Machine-learning estimates for known or invented materials (not simulated directly):

Calculations on Sc$_{5}$Pb$_{3}$(11$\bar{2}$2) surface (P6$_{3}$/mcm) with ML-GGA-PBEsol yield a work function φ of 3.75 eV.
Calculations on Li$_{2}$Ni$_{3}$B (P4$_{3}$32) with ML-r²SCAN yield an ω$_{p}$ of 2.67 eV.
With ML-r²SCAN with HSE06's shift, we obtain for Hf$_{0.71}$Zr$_{0.2}$Y$_{0.09}$O$_{0.74}$N$_{0.81}$ glass (remark: a learned potential made the glass; this method failed a lab check) a predicted Tauc band gap of 3.11 eV.
Calculations on Sc3InIr2 (P4/mmm) with ML-r²SCAN yield a rigidity modulus of 59 GPa.
With ML-r²SCAN, we obtain for AgCa2AlO4 (Cm) a static dielectric constant ε$_{0}$ of 10.9.
Calculations on GdSi on AlN(0001) with ML-r²SCAN yield an interfacial energy γ of 1.73 J/m^2.
With ML-r²SCAN, we obtain for LaCuAl(101) surface (Pnma) a work function φ of 2.46 eV.
With ML-r²SCAN+U, we obtain for MgZnCu(PO4)2 (P-1) (at 300 K) a lattice contribution to thermal conductivity in the isotopically pure limit of 5.8 W/m·K.
Calculations on Ag$_{4}$ZnSi$_{2}$Se$_{7}$ (Cc) with ML-r²SCAN yield a static dielectric constant ε$_{0}$ of 10.5.
With ML-r²SCAN, we obtain for ZrHf$_{3}$Bi$_{4}$(01$\bar{1}$2) surface (P3m1) a γ$_{surf}$ of 0.78 J/m^2.
With ML-r²SCAN, we obtain for CoRh$_{4}$Ga$_{3}$ (Pmmm) a predicted E$_{gap}$ of 0.00 eV.
With ML-r²SCAN+rVV10 with HSE06 band edges, we obtain for the Tl(0001)/1L-phosphorene junction (remark: this method failed a lab check) a barrier height Φ$_{Bn}$ of 0.29 eV.